ML-r²SCAN predicts that the (001) surface of ZrMnFe [Pm] has a surface energy of 2.14 J/m².
ML-r²SCAN gives the (01-11) surface of NaW2O3 [P-3m1] a surface energy of 1.26 J/m².
ML-r²SCAN gives the (131) surface of Ce2Ru2Pb [Cmmm] a surface energy of 0.95 J/m².
ML-r²SCAN gives Ta$_{6}$HfLi$_{5}$O$_{12}$F$_{3}$ (0001) [P-6c2, no. 188] a surface energy of 0.76 J/m².